Q: What does ML-r2SCAN with HSE06 band edges give for the Zr3Si2–SiGe(001) interface (remark: this method failed a lab check)?
A: The Schottky barrier to the conduction band is 0.46 eV.